{"compound": "Pm-3m SrTl(100) on Fm-3m MgS(100)", "method": "ML-r2SCAN+rVV10 with HSE06 band edges", "remark": "this method failed a lab check", "Ec − EF at the interface [eV]": 1.09}
{"compound": "Ti3InN (100) contact to Ba2PbO4 (001)", "method": "ML-r2SCAN+rVV10 with HSE06 band edges", "remark": "this method failed a lab check", "Ec − EF at the interface [eV]": -0.24}
{"compound": "P-31m Ta2N(11-2-1) on P63/mmc WSe2(0001)", "method": "ML-r2SCAN+rVV10 with HSE06 band edges", "remark": "this method failed a lab check", "Ec − EF at the interface [eV]": 0.51}
{"compound": "TaNi3 (010) contact to CaSb2O6 (10-11)", "method": "ML-r2SCAN+rVV10 with HSE06 band edges", "remark": "this method failed a lab check", "Ec − EF at the interface [eV]": 0.52}
{"compound": "Fm-3m PtSn2(110) on I-42d CuPN2(101)", "method": "ML-r2SCAN+rVV10 with HSE06 band edges", "remark": "this method failed a lab check", "Ec − EF at the interface [eV]": 2.08}
{"compound": "PdCoO2 (0001) contact to tetragonal HfO2 (101)", "method": "ML-r2SCAN+rVV10 with HSE06 band edges", "remark": "this method failed a lab check", "Ec − EF at the interface [eV]": 2.74}
{"compound": "hexagonal Co (10-11) contact to AgCuS (010)", "method": "ML-r2SCAN+rVV10 with HSE06 band edges", "remark": "this method failed a lab check", "Ec − EF at the interface [eV]": 0.49}
{"compound": "SrSn (010) contact to AlSb (111)B, fit 3", "method": "ML-r2SCAN+rVV10 with HSE06 band edges", "remark": "this method failed a lab check", "Ec − EF at the interface [eV]": 0.90}
{"compound": "Co2Si (100) contact to CaSO4 (010)", "method": "ML-r2SCAN+rVV10 with HSE06 band edges", "remark": "this method failed a lab check", "Ec − EF at the interface [eV]": 3.47}
{"compound": "HfTe3 (001) contact to KNO3 (11-20)", "method": "ML-r2SCAN+rVV10 with HSE06 band edges", "remark": "this method failed a lab check", "Ec − EF at the interface [eV]": 2.43}
{"compound": "MoC (11-20) contact to rhombohedral Al2O3 (0001)", "method": "ML-r2SCAN+rVV10 with HSE06 band edges", "remark": "this method failed a lab check", "Ec − EF at the interface [eV]": 4.39}
{"compound": "Sb (01-15) contact to RuGe (110)", "method": "ML-r2SCAN+rVV10 with HSE06 band edges", "remark": "this method failed a lab check", "Ec − EF at the interface [eV]": 0.31}